Estimated by a model fitted to DFT

F-43m AlSb(100) on Fd-3m ZnGa2O4(100) | ML-estimated r²SCAN+rVV10 | work of separation: 2.45 J/m²
Ti3Al (0001) (P63/mmc) on top of Ti5Te4 (100) (I4/m) | ML-estimated r²SCAN+rVV10 | work of separation: 1.54 J/m²
Fd-3m LiZn(100) on Pm-3m FeRh(100) | ML-estimated r²SCAN+rVV10 | work of separation: 3.37 J/m²
Pd4S (110) (P-421c) on top of NbPd3 (112) (I4/mmm) | ML-estimated r²SCAN+rVV10 | work of separation: 4.05 J/m²